Q: What does ML-r²SCAN give for hexagonal Al2Au3Mg (#194)?
A: The plasma frequency ωp is 6.41 eV.

Q: What does ML-r²SCAN give for orthorhombic RhOs3Ni12La16 (#25)?
A: The plasma frequency ωp is 2.45 eV.

Q: What does ML-r2SCAN, from the Fermi surface give for monoclinic Au3Ni2FeAl2Y4 (#12)?
A: The average Drude plasma frequency is 2.51 eV.

Task: estimate the ML-r²SCAN result for orthorhombic In2PtZn (#63).
Answer: plasma frequency ωp 5.61 eV

Q: What does ML-r²SCAN give for Y3Rh8In (R3m)?
A: The plasma frequency ωp is 3.46 eV.

Q: What does ML-r²SCAN give for tetragonal AuCrSb (#129)?
A: The plasma frequency ωp is 4.32 eV.

Task: estimate the ML model of the bands' velocities (r2SCAN, with PBEsol's spin-orbit correction) result for monoclinic NbSi4NiAu2 (#10).
Answer: unscreened plasma frequency ωp from the r²SCAN functional 3.82 eV

Task: estimate the ML-r²SCAN result for rhombohedral Ni9MnVNb (#160).
Answer: plasma frequency ωp 2.00 eV

Task: estimate the ML-r²SCAN result for cubic Au4CuPd4 (#221).
Answer: plasma frequency ωp 6.02 eV

Q: What does ML-r²SCAN give for orthorhombic Sc2BeBa5 (#55)?
A: The plasma frequency ωp is 1.36 eV.

Q: What does ML-r²SCAN give for tetragonal IrAg24Mg6Ca9Sr (#139)?
A: The plasma frequency ωp is 4.01 eV.

Task: estimate the ML-r²SCAN result for tetragonal Fe3Ga6Cr9Nb2Zr6 (#139).
Answer: plasma frequency ωp 1.87 eV

Task: estimate the ML-r²SCAN result for Ir6SnTe (P4/mmm).
Answer: plasma frequency ωp 3.59 eV

Q: What does ML-r²SCAN give for Sr2SnAg4Sb3 (I-4m2)?
A: The plasma frequency ωp is 3.23 eV.

Task: estimate the ML-r²SCAN result for Ca3Ni3Ga (Cmcm).
Answer: plasma frequency ωp 3.13 eV

Task: estimate the ML-r²SCAN result for trigonal Zn6NbSr2 (#164).
Answer: plasma frequency ωp 3.27 eV

Task: estimate the ML-r²SCAN result for tetragonal AlPd14Ru (#123).
Answer: plasma frequency ωp 4.11 eV

Task: estimate the ML-r²SCAN result for BaPdCuAu (R3m).
Answer: plasma frequency ωp 4.54 eV

Q: What does ML-r2SCAN+rVV10 give for monoclinic BiAu2BaSb (#11)?
A: The plasma frequency ωp is 3.81 eV.

Task: estimate the ML-r²SCAN result for monoclinic Al5Fe3Sr2 (#5).
Answer: plasma frequency ωp 1.79 eV

Q: What does ML-r²SCAN give for Nb3Rh (Pm-3n)?
A: The plasma frequency ωp is 3.88 eV.

Task: estimate the ML-r²SCAN result for orthorhombic InPd5Mn4 (#47).
Answer: plasma frequency ωp 2.86 eV

Q: What does ML-r²SCAN give for hexagonal ZrNi8Sb3Pd21 (#176)?
A: The plasma frequency ωp is 2.68 eV.

Q: What does ML-r2SCAN, from the Fermi surface give for Nb2SiCAs2 (P-4m2)?
A: The average Drude plasma frequency is 3.03 eV.